Crystal; Symmetry; System; Theory; Remark; Result
LaSbS₄ (2L); -; -; ML-r2SCAN+rVV10; this method failed a lab check; separation work 0.325 J/m2
monolayer MoS₂ channel with an a-Si₀.₉P₀.₁O₁.₇₆N₀.₂ dielectric; -; -; ML-r2SCAN with hybrid band edges; "a learned potential made the glass; this method failed a lab check"; conduction-band offset (Si₀.₉P₀.₁O₁.₇₆N₀.₂ minus MoS₂) 3.03 eV
La3Rh2Cu; P4/mmm; -; ML-r2SCAN; -; Drude plasma frequency 4.07 eV
interface of In₀.₄₃₇₅Al₀.₂₅Ga₀.₃₁₂₅P with MgSe₁₋ₓTeₓ (x = 0.0625), coherently strained to (001)-oriented In₀.₃₇₅Ga₀.₆₂₅As; -; -; ML-HSE06+SOC; this method failed a lab check; conduction-band offset (MgSe₀.₉₃₇₅Te₀.₀₆₂₅ minus In₀.₄₃₇₅Al₀.₂₅Ga₀.₃₁₂₅P) 0.24 eV
SrCaO₂ (113) surface; C2/m; -; ML-r2SCAN; -; ionization energy 3.87 eV
Si-Ca-W-P-O-N glass (cation ratio Si:Ca:W:P = 32:32:23:13, N/(N+O) = 0.1); -; -; ML-r2SCAN+rVV10; a learned potential made the glass; ρ 3.91 g/cm³
La-B-Al-O-N glass (cation ratio La:B:Al = 41:32:27, N/(N+O) = 0.41); -; -; ML-r2SCAN+rVV10; a learned potential made the glass; E_form -2.49 eV/atom
AgCd2AlS4; I-42m; (101) surface, from the bulk band edges; ML-r2SCAN; -; ionization energy 6.18 eV